Values estimated by a neural network (not simulated directly).

an ML model of a learned potential predicts that amorphous SiAlON (24.6 at.% Si, 15.1 at.% Al, 37.4 at.% O and 22.9 at.% N) has a density of 2.76 g/cm3. an ML model of a learned potential predicts that amorphous aluminum magnesium silicon oxide (Al0.57Mg0.26Si0.17O1.455) has a density of 2.76 g/cm3. an ML model of a learned potential predicts that amorphous Si61Al34Y5 oxynitride with 20% N has a density of 2.76 g/cm3. an ML model of a learned potential predicts that amorphous Ti53Si28Y19 oxide has a density of 3.90 g/cm3. an ML model of a learned potential predicts that amorphous Se-As (22 at.% As, balance Se) has a density of 4.18 g/cm3. an ML model of a learned potential gives amorphous tantalum silicon magnesium oxide (Ta0.52Si0.39Mg0.09O2.17) a density of 4.90 g/cm3. an ML model of a learned potential gives amorphous Se-Mg-Fe-Ga (9 at.% Mg, 8 at.% Fe and 5 at.% Ga, balance Se) a density of 4.14 g/cm3. an ML model of a learned potential gives amorphous Se-Sb (13 at.% Sb, balance Se) a density of 4.49 g/cm3. an ML model of a learned potential gives amorphous Si96Mg4 oxynitride with 15% N a density of 2.38 g/cm3. an ML model of a learned potential gives amorphous Mo57Sc25Si18 oxide a density of 3.85 g/cm3. an ML model of a learned potential predicts that amorphous Te-Si (28 at.% Si, balance Te) has a density of 4.42 g/cm3. an ML model of a learned potential gives amorphous silicon tantalum lanthanum oxide (Si0.73Ta0.17La0.1O2.035) a density of 3.43 g/cm3.